To the reader: each result here is what a machine-learned model estimates the named functional would give, not a calculation or measurement. Some random noise has been added.

The work of separation (relaxed separated slabs minus the joined interface, per unit area, with the impurity on its preferred side) obtained with surrogate r²SCAN+rVV10 for the Cd(0001)/B-terminated CuAl2-type Ta₂B(001) interface after the addition of oxygen at an areal density of 7.0 nm^-2 (remark: this method has passed no lab check, and failed one on pairs that react) is 0.8 J m-2.
For the Mg(0001)/β-YF3-type YF₃(010) stack with 7.2e14 atoms/cm² of zirconium between the layers (remark: not checked against measurements), surrogate r2SCAN gives the relaxed work of separation as 0.9 J m-2.
If you need the work of separation (relaxed, with the impurity staying on whichever surface gives the lower energy) for the TiN(001)-on-B-terminated CuAl2-type Ta₂B(001) interface carrying carbon at an areal density of 10.5 nm^-2 (remark: this method has passed no lab check, and failed one on pairs that react), surrogate r²SCAN+rVV10 gives 0.9 J m-2.
The relaxed work of separation (impurity left on the energetically preferred surface) that surrogate r2SCAN assigns to Ba(110) deposited over 1.17 ML of fluorine on β-NaFeO2-type MgSiN₂(100) (remark: not checked against measurements) is about 1.2 J m-2.
Based on surrogate r2SCAN, the work of separation (relaxed, with the impurity staying on whichever surface gives the lower energy) for an interface holding 7.5e14 nitrogen atoms per square centimetre between NiAl(110) and Ta-terminated CuAl2-type Ta₂B(001) (remark: not checked against measurements) is estimated at 1.5 J m-2.
The value we adopt for the surrogate r²SCAN+rVV10 work of separation (relaxed, with the impurity staying on whichever surface gives the lower energy) of the Bi(0001)/Sc-terminated aluminium diboride-type ScB₂(0001) boundary decorated with fluorine impurities at 4.5e14 cm⁻² (remark: this method has passed no lab check, and failed one on pairs that react) is 0.78 J m-2.
Note that the surrogate r²SCAN+rVV10 interfacial work of separation for the Al₃Sc(111)/rhombohedral trifluoride-type AlF₃(011̄2) boundary decorated with 7.6 atoms of phosphorus per square nanometre (remark: this method failed a lab check: a work of adhesion's change between two substrates) is about 0.6 J m-2.
